## two-layer In3S4
ML-r2SCAN+rVV10 results
remark: this method failed a lab check
reversible work of separation per unit interface area: 0.338 J/m2

## two-layer LaCl3
ML-r2SCAN+rVV10 results
remark: this method failed a lab check
reversible work of separation per unit interface area: 0.312 J/m2

## two-layer ScSBr
ML-r2SCAN+rVV10 results
remark: this method failed a lab check
reversible work of separation per unit interface area: 0.214 J/m2

## bilayer AlGeTe3
ML-r2SCAN+rVV10 results
remark: this method failed a lab check
reversible work of separation per unit interface area: 0.249 J/m2